All results below come from a machine-learned surrogate that estimates what the named method would give; none is a calculation or measurement. Some random noise has been added.

[estimated HSE06] The pairing energy (positive means attraction) for neutral pair from neutral constituents for a S–Cl defect pair (SSi–ClSi) in Si is about 2.4 eV.
The estimated HSE06 functional places the overall binding energy for a vacancy with two N and one Be on neighbouring lattice sites in α-Ge (remark: all defects neutral) at 3.84 eV.
Density functional theory with estimated HSE06 puts the association energy (positive = bound) for neutral defects for a defect pair of a Si vacancy and a F substitutional on Ge in zincblende SiGe (F-43m, an ordered alloy) at 2.22 eV.
We report the estimated HSE06 E_bind (neutral pair from neutral constituents, positive if bound) for the C_Ge–Fe_Ge complex in zinc-blende Si0.5Ge0.5 (alloy with ordered site occupancy) as about 0.3 eV.
The predicted interstitial trapping energy for the vacancy-dopant cluster MgV in diamond cubic Si (Fd-3m) after capturing the hafnium interstitial (remark: all defects neutral), using estimated HSE06, is 2.9 eV.
Evaluating the interstitial binding energy (relative to the existing neutral cluster and a distant neutral interstitial, positive if bound) for diamond cubic Si containing interstitial molybdenum attached to the vacancy-centred In2V cluster with estimated HSE06 gives 2.0 eV.
The table lists the estimated HSE06 binding energy (positive if they attract) (between neutral defects) for a pair made of substitutional Cd and substitutional Mg (Cd_Ge–Mg_Ge) in Ge (germanium) as 1.1 eV.
For the E_bind for neutral defects (positive = bound) of the Na–Cr complex (Na_Ge–Cr_i) in zinc-blende SiGe (ordered alloy phase), estimated HSE06 yields 2.4 eV.
The value we adopt for the estimated HSE06 pair binding energy (neutral pair from neutral constituents, positive if bound) of Ta on Ge's site next to interstitial Co in zinc-blende SiGe (F-43m, an ordered alloy) is 1.23 eV.
Going by estimated HSE06, the cluster binding energy (isolated neutral vacancy and dopants minus the neutral cluster) for a vacancy with one Te and two In on neighbouring lattice sites in diamond-cubic Ge (Fd-3m, No. 227) should be 4.3 eV.
We consider the Na_{Si}–B_{Si} pair in Si-I, for which the estimated HSE06 E_bind for neutral defects (energy cost of separating the pair) is 1.6 eV.
[estimated HSE06] The binding energy of the added interstitial for a vacant site bordered by two N in substitutional positions in diamond-cubic Ge (Fd-3m) with the sodium interstitial attached (remark: all defects neutral) is about 3.1 eV.
